Surrogate-model predictions for possibly hypothetical materials (not simulated directly)

Calculations on Bi3La7N2 [I4/mmm, #139] with ML-r2SCAN+rVV10 yield a total density of states (TDOS) at E_F of 0.75 per eV per atom. Calculations on Nb2Ag2O7 [R3m, #160] with ML-r2SCAN yield a visible light transmittance of a 10 nm film of 77.4 %. Calculations on GaPt9Ti2 [P4/mmm, #123] with ML-r2SCAN yield a product of resistivity and electron mean free path along the most favourable axis of 22.4 ×10⁻¹⁶ Ω m². With ML-r2SCAN+rVV10, we obtain for SnNaLaSe3 [P21/m, #11] a phonon contribution to the Helmholtz free energy (T = 1000 K) of -489 meV atom⁻¹. Calculations on TmMnAg4 [Cmcm] with ML-r2SCAN yield a stiffness coefficient c12 of 73 GPa. Calculations on ZnNiSi2O6 [C2/c] with ML-HSE06 yield an electronic polarizability α_e of 10.3 Å³ per formula unit. With ML-r2SCAN, we obtain for RhCr2C [R3m, #160] a fraction of incident sunlight absorbed by an opaque specimen of 32.6 %. Calculations on Gd(SH)S [P21/c] with ML-r2SCAN+rVV10 shifted to the HSE06 gap yield an ideal solar conversion efficiency of a 0.5 micron thick PV cell without phonon-assisted absorption of 1.7 %. With ML-r2SCAN, we obtain for Cu3AgSm2 [Pmm2, #25] a ρλ along the worst axis of 16.3 ×10⁻¹⁶ Ω m². Calculations on FeNaF6 [P42nm, #102] with ML-r2SCAN+U and HSE06 yield a refractive index n of 1.529. With ML-r2SCAN+U shifted to the HSE06 gap, we obtain for ScNiTeO6 [P42nm, #102] a linear absorption coefficient (direct transitions, 589 nm) of 7.8 per μm. Calculations on Sr12H20Br4O12P4 [P-1, #2] with ML-r2SCAN + SOC yield a spin-splitting energy ΔE (VB) of 0.00 meV. Calculations on a neutral O-site vacancy (V(O)) in Al2CuNdPb2O9 [C2/c, #15] with ML-r2SCAN (remark: 4f moments left out) yield a vacancy-induced Δμ_tot of -0.006 μ_B. With ML-r2SCAN, we obtain for Sn2CrHfSr [I-4m2, #119] an interband part of Im ε(ω) at a photon energy of 1.5 eV of 13.6. Calculations on CuPd2Sb [I4/mmm, #139] with ML-r2SCAN yield an interband part of Im ε(ω) at a photon energy of 0.75 eV of 25.4. With ML-r2SCAN+U, we obtain for BaVF5 [P212121] a bandwidth of the spin-wave dispersion of 3.9 meV.